Approximate values: calculated results with some random noise added.

Approximate DFT-HSE06 predicts the complex binding energy (positive = bound) for Fermi level at the valence band maximum for Sb_Si-O_i in diamond cubic silicon to be about -0.06 eV.
For reference, the approximate DFT-HSE06 complex binding energy (positive = bound) for Mg_Zn^0 + O_i^+1 -> (Mg_Zn-O_i)^+1 for Mg_Zn-O_i in InGaZnO4 (IGZO) (P2/m, an ordered alloy) is 0.0 eV.
Method: approximate PBE0; property: complex binding energy (positive = bound) for Ga_Zn^+1 + V_Zn^-2 -> (Ga_Zn-V_Zn)^-1; structure: Ga_Zn-V_Zn in wurtzite zinc oxide (P6_3mc); value: about 1.30 eV.
System: Al on Zr's site next to Si on Hf's site in HfZrO4 (Pc, an ordered alloy) (remark: some electrons of Al_Zr–Si_Hf(-2) may be the host's own; some electrons of Al_Zr–Si_Hf(-3) may be the host's own); functional: approximate DFT-HSE06; triple acceptor level (−2/−3) above Ev: about 5.1 eV.
[approximate DFT-HSE06] The complex binding energy (positive = bound) for neutral defects for As_Ge-N_Ge in diamond-cubic germanium (Fd-3m) is 1.38 eV.
The transition level (0/−2) below Ec that approximate DFT-HSE06 assigns to Cl_O-F_O in α-alumina is about 0.43 eV.
Based on approximate PBE0, the acceptor level (0/−1) above Ev for Zn_Al-V_O in alpha-alumina (R-3c) is estimated at 4.5 eV.
Within the approximate DFT-HSE06 approximation, the metastable triple acceptor level (−2/−3) below Ec for Zn_In-V_In in c-indium oxide takes the value about 0.04 eV.
If you need the donor level (+1/0) above Ev for F_O-F_i in InGaZnO4 (IGZO) (P2/m, an ordered alloy), approximate DFT-HSE06 gives about -0.11 eV.
